README: all listed values are machine-learned estimates of what the stated method would give and should not be cited as calculations or measurements. Some random noise has been added.

If ML-estimated DFT (r2SCAN) is used for the Ti5Si3/SiGe(100) interface with Ga substituting for Si (remark: an idealized interface), the resulting dopant segregation energy is -0.3 eV.
Using ML-estimated DFT (r2SCAN), we find that the best-site segregation energy (interface minus semiconductor interior) for a single Cr interstitial at the interface of SiGe(100) with an overlayer of NiGe (remark: an idealized interface) is -1.5 eV.
The segregation energy (best interface site versus semiconductor bulk, negative values favour pile-up) obtained with ML-estimated DFT (r2SCAN) for the NbAl3 (D022)/Si(100) heterointerface hosting the Co_i defect (remark: an idealized interface) is -1.81 eV.
ML-estimated DFT (r2SCAN) puts the bulk-to-interface segregation energy for an interstitial Ag atom placed at the Ni5Ga3-on-Si(111) interface (remark: an idealized interface) at -2.2 eV.
For an interstitial Hf atom located at the Si(100)/amorphous HfTiO4 boundary (remark: an idealized interface; a learned potential made the glass), the segregation energy per dopant atom expected from ML-estimated DFT (r2SCAN) is -2.64 eV.
[ML-estimated DFT (r2SCAN)] The interfacial segregation energy (energy at the preferred interface site, taking the semiconductor interior as zero) for an interface between Zr5Ge3 and Si(110) containing Sc at an interstitial site (remark: an idealized interface) is -2.7 eV.
Property: energy of segregation (dopant at the optimal interface site minus dopant in the semiconductor); system: the PdSi/SiGe(110) interface with interstitial Cu (remark: an idealized interface); ML-estimated DFT (r2SCAN) value: -1.65 eV.
With exchange and correlation described by ML-estimated DFT (r2SCAN), the best-site segregation energy for the P_Ge substitutional defect at the plane of contact between Ni2Ga3 (relaxed from COD 7221118) and Ge(100) (remark: an idealized interface) is about -0.91 eV.
For interstitial Sc at the buried interface of amorphous AlO1.29N0.14-covered Si(100) (remark: an idealized interface; a learned potential made the glass), ML-estimated DFT (r2SCAN) gives the segregation energy per atom (most stable interface position minus a position inside the semiconductor) as -2.5 eV.
